A fitted model's guesses for real and hypothetical materials.

Crystal & Symmetry & System & Method & Remark & Result \\
\hline
Lu$_{3}$Si$_{5}$/4H-SiC (000-1) Schottky junction & - & - & ML-r2SCAN & - & interfacial energy per unit area (γ$_{int}$) 1.28 J/m² \\
CuHf & Fm-3m & (100) slab & an ML model of the study of adsorption in HSE06 (starting from r2SCAN's structures) & - & hybrid-DFT (HSE06) adsorption energy for *H -0.93 eV \\
nickel monoaluminide/silicon (110) Schottky junction & - & - & ML-r2SCAN with HSE06 band edges & this method failed a lab check & Φ$_{Bn}$ 0.48 eV \\
Sr7Hf(BO3)6 & R-3 & interstitial Pr, in the growth that favours it most & ML-r2SCAN with HSE06 band edges & further charges may be stable & energy of defect formation with the Fermi level at the gap centre 2.06 eV \\